Approximate values from a learned model for real and hypothetical materials (not simulated directly)

[ML-r²SCAN+rVV10] europium oxyiodide (EuOI) [P4/nmm]: lowest plasma frequency ωp = 0.33 eV